Learned estimates of DFT results for real and hypothetical materials (not simulated directly):

ML-r²SCAN with HSE06 band edges run on HfC/AlGaN2 (000-1) Schottky junction (remark: this method failed a lab check) finished: electron barrier = 1.52 eV
ML-r²SCAN with HSE06 band edges run on IrSn/AlN (000-1) Schottky junction (remark: this method failed a lab check) finished: electron barrier = 3.20 eV
ML-r²SCAN with HSE06 band edges run on YCu5/GaN (0001) Schottky junction (remark: this method failed a lab check) finished: electron barrier = 1.20 eV
ML-r²SCAN with HSE06 band edges run on GdB6 on AlSb(001) (remark: this method failed a lab check; 4f levels left out) finished: electron barrier = 0.87 eV
ML-r²SCAN with HSE06 band edges run on MgPd/AlGaN2 (0001) Schottky junction (remark: this method failed a lab check) finished: electron barrier = 1.89 eV
ML-r²SCAN with HSE06 band edges run on YAu/GaN (000-1) Schottky junction (remark: this method failed a lab check) finished: electron barrier = 0.54 eV
ML-r²SCAN with HSE06 band edges run on Zr2Ag/AlN (000-1) Schottky junction (remark: this method failed a lab check) finished: electron barrier = 1.32 eV
ML-r²SCAN with HSE06 band edges run on ScCu2Ga/AlN (000-1) Schottky junction (remark: this method failed a lab check) finished: electron barrier = 1.57 eV
ML-r²SCAN with HSE06 band edges run on ScNi2/AlGaN2 (000-1) Schottky junction (remark: this method failed a lab check) finished: electron barrier = 1.23 eV
ML-r²SCAN with HSE06 band edges run on Er5Si3/c-BN (001) Schottky junction (remark: this method failed a lab check; 4f levels left out) finished: electron barrier = 3.28 eV
ML-r²SCAN with HSE06 band edges run on WIr3/c-BN (001) Schottky junction (remark: this method failed a lab check) finished: electron barrier = 3.48 eV
ML-r²SCAN with HSE06 band edges run on ScCo/Ga2AsSb (001) Schottky junction (remark: this method failed a lab check) finished: electron barrier = -0.12 eV
ML-r²SCAN with HSE06 band edges run on Pd2B/H-terminated diamond (110) Schottky junction (remark: this method failed a lab check) finished: electron barrier = 4.83 eV
ML-r²SCAN with HSE06 band edges run on Ni2P on GaAs(001) (remark: this method failed a lab check) finished: electron barrier = 0.76 eV
ML-r²SCAN with HSE06 band edges run on NiAs/GaN (000-1) Schottky junction (remark: this method failed a lab check) finished: electron barrier = 1.39 eV
ML-r²SCAN with HSE06 band edges run on ScB12 on Si(111) (remark: this method failed a lab check) finished: electron barrier = 0.42 eV
ML-r²SCAN with HSE06 band edges run on Lu3Si5 on 3C-SiC(110) (remark: this method failed a lab check) finished: electron barrier = 0.54 eV
ML-r²SCAN with HSE06 band edges run on RhPb on β-Ga2O3(100) (remark: this method failed a lab check) finished: electron barrier = 0.41 eV
ML-r²SCAN with HSE06 band edges run on CoSi/6H-SiC (0001) Schottky junction (remark: this method failed a lab check) finished: electron barrier = 1.09 eV
ML-r²SCAN with HSE06 band edges run on Hf2Pd on 4H-SiC(000-1) (remark: this method failed a lab check) finished: electron barrier = 1.00 eV
ML-r²SCAN with HSE06 band edges run on ErH2 on GaN(10-10) (remark: this method failed a lab check; 4f levels left out) finished: electron barrier = 0.73 eV
ML-r²SCAN with HSE06 band edges run on VSb2 on 6H-SiC(0001) (remark: this method failed a lab check) finished: electron barrier = 0.78 eV
ML-r²SCAN with HSE06 band edges run on LaSn3 on Ge(001) (remark: this method failed a lab check) finished: electron barrier = 0.33 eV
ML-r²SCAN with HSE06 band edges run on Pd2As/AlN (000-1) Schottky junction (remark: this method failed a lab check) finished: electron barrier = 3.70 eV
ML-r²SCAN with HSE06 band edges run on V2AlC on ZnO(10-10) (remark: this method failed a lab check) finished: electron barrier = -0.15 eV
ML-r²SCAN with HSE06 band edges run on Re3B on ZnO(10-10) (remark: this method failed a lab check) finished: electron barrier = -0.03 eV
ML-r²SCAN with HSE06 band edges run on LaZn/Ge (110) Schottky junction (remark: this method failed a lab check) finished: electron barrier = 0.60 eV
ML-r²SCAN with HSE06 band edges run on Ti3Ir/InP (110) Schottky junction (remark: this method failed a lab check) finished: electron barrier = 0.30 eV
ML-r²SCAN with HSE06 band edges run on Ni3B/β-Ga2O3 (-201) Schottky junction (remark: this method failed a lab check) finished: electron barrier = 0.28 eV
ML-r²SCAN with HSE06 band edges run on MoAl5/Si (100) Schottky junction (remark: this method failed a lab check) finished: electron barrier = 0.46 eV
ML-r²SCAN with HSE06 band edges run on TiAl3/Ga2AsSb (110) Schottky junction (remark: this method failed a lab check) finished: electron barrier = 0.05 eV
ML-r²SCAN with HSE06 band edges run on NbIr3/GaAs (110) Schottky junction (remark: this method failed a lab check) finished: electron barrier = 0.50 eV